{"compound": "ordered BaTe0.8S0.2", "space_group": "#71", "system": "substitutional Pr impurity at the Ba site", "method": "ML-r2SCAN+rVV10 with HSE06 band edges", "remark": "further charges may be stable; 4f levels left out", "trap level Et − Ev (+/0) [eV]": 2.32}
{"compound": "crystalline Zr3Hf/amorphous HfSiO4 gate stack", "method": "ML-DFT (r2SCAN)", "remark": "a learned potential made the glass; this method failed a lab check", "effective work function (EWF) [eV]": 3.90}
{"compound": "Sr3Sn2O7(100) covered by NiSb(10-10)", "method": "ML-r2SCAN+rVV10", "remark": "this method failed a lab check", "interfacial work of separation [J/m²]": 0.47}
{"compound": "Sr3ScIrO6", "space_group": "R-3c", "system": "at 300 K", "method": "ML-DFT (r2SCAN)", "lattice thermal conductivity κl in the absence of isotopic disorder [W/m·K]": 6.6}
{"compound": "film of Au(001) on Sr-terminated SrHfO3(101)", "method": "ML-r2SCAN+rVV10", "remark": "this method failed a lab check", "interfacial work of separation [J/m²]": 0.96}
{"compound": "Sn5SbTe4", "space_group": "#87", "method": "ML-DFT (r2SCAN)", "shear modulus G [GPa]": 21.9}
{"compound": "film of AgMg(110) on tetragonal zirconia-structured ZrO2(101)", "method": "ML-r2SCAN+rVV10 with HSE06 band edges", "electron barrier height [eV]": 1.10}
{"compound": "Cu2HgSn2O4", "space_group": "Cm", "system": "(010) surface", "method": "ML-DFT (r2SCAN)", "workfunction [eV]": 4.65}
{"compound": "C10H9N3", "space_group": "P-1", "system": "(001) surface", "method": "ML-DFT (r2SCAN)", "VBM depth below vacuum [eV]": 5.15}
{"compound": "amorphous Ti52Zr43Al5 oxide", "method": "ML-r2SCAN+rVV10", "remark": "a learned potential made the glass", "modulus of elasticity [GPa]": 132}
{"compound": "Cu3NbS4(110)/Nb2O5(001) stack", "method": "ML-r2SCAN+rVV10 with HSE06 band edges", "VBO (Cu3NbS4 − Nb2O5) [eV]": 3.01}
{"compound": "TiSi contact to Ga2AsSb(001)", "method": "ML-DFT (r2SCAN)", "specific interfacial energy [J/m²]": 0.93}
{"compound": "ordered ZnTe0.75Se0.25", "space_group": "#215", "method": "ML-r2SCAN+rVV10", "static dielectric constant ε0": 10.3}
{"compound": "Zr contact to 3C-SiC(001)", "method": "ML-DFT (r2SCAN)", "specific interfacial energy [J/m²]": 0.68}
{"compound": "Ge/CdSe0.4375S0.5625 heterojunction, (110) orientation, at the in-plane lattice constant of Ge", "method": "ML-HSE06 with spin–orbit coupling", "remark": "this method failed a lab check", "CBO (CdS0.5625Se0.4375 − Ge) [eV]": -0.47}
{"compound": "Ge3WN4", "space_group": "#15", "method": "ML-hybrid DFT (HSE06)", "predicted bandgap energy [eV]": 0.33}
{"compound": "CoAl contact to InP(110)", "method": "ML-DFT (r2SCAN)", "specific interfacial energy [J/m²]": 1.34}
{"compound": "AlNb3O6", "space_group": "P63/mcm", "method": "ML-DFT (r2SCAN)", "static dielectric constant ε0": 14.1}
{"compound": "CsLiTlAuCl8", "space_group": "P-42c", "method": "ML-r2SCAN+rVV10", "hole effective mass mp* [m_0]": 6.2}
{"compound": "BaSr2Be6Zn3O12", "space_group": "#190", "method": "ML-DFT (r2SCAN)", "bulk elastic modulus [GPa]": 136}
{"compound": "B0.57Si0.32Zr0.11O1.715 glass", "method": "ML-r2SCAN with HSE06's shift", "remark": "a learned potential made the glass; this method failed a lab check", "predicted Eg (Tauc) [eV]": 6.24}
{"compound": "GaP0.0625As0.9375/AlP0.4375As0.5625 heterojunction, (110) orientation, at the in-plane lattice constant of GaAs0.625P0.375", "method": "ML-HSE06 with spin–orbit coupling", "remark": "this method failed a lab check", "CBO (AlAs0.5625P0.4375 − GaAs0.9375P0.0625) [eV]": -0.28}
{"compound": "Hf5Pt2Mn3Ag3Sn2", "space_group": "#5", "method": "ML-r2SCAN+rVV10", "E_form [eV/atom]": -0.39}
{"compound": "CaLaAsTe", "space_group": "#216", "method": "ML-r2SCAN+rVV10", "CBM effective mass [m_0]": 0.35}
{"compound": "Bi4GeS4(01-11) slab", "space_group": "#164", "method": "ML-DFT (r2SCAN)", "energy of hydrogen adsorption with the regularized-restored SCAN (r²SCAN) functional [eV]": 0.15}
{"compound": "YB2(11-20) covered by Mo3Ge(110), coincidence cell 3", "method": "ML-r2SCAN+rVV10", "remark": "this method failed a lab check", "interfacial work of separation [J/m²]": 4.06}
{"compound": "Rb3LaBi2S6", "space_group": "#12", "method": "ML-hybrid DFT (HSE06)", "electronic contribution to the dielectric constant": 5.82}
{"compound": "MoSe2 monolayer in contact with Nb2CS2", "method": "ML-r2SCAN+rVV10 with HSE06 band edges", "remark": "this method failed a lab check", "electron barrier height [eV]": 1.64}
{"compound": "CoMoRuWC4", "space_group": "P-6m2", "system": "(11-20) surface", "method": "ML-DFT (r2SCAN)", "workfunction [eV]": 4.58}
{"compound": "MnSO4", "space_group": "P2/c", "system": "(11-1) surface", "method": "ML-DFT (r2SCAN)", "VBM depth below vacuum [eV]": 6.51}
{"compound": "CoGa(110) contact to AlSb(100)", "method": "ML-r2SCAN+rVV10 with HSE06 band edges", "remark": "this method failed a lab check", "electron barrier height [eV]": 1.08}
{"compound": "NaNbO3/NaTaO3 heterojunction, (001) orientation, at the in-plane lattice constant of Ba0.5Sr0.5Sn0.25Ge0.75O3", "method": "an ML model of a dielectric-dependent hybrid with spin–orbit coupling", "remark": "this method failed a lab check", "VBO (NaNbO3 − NaTaO3) [eV]": 0.23}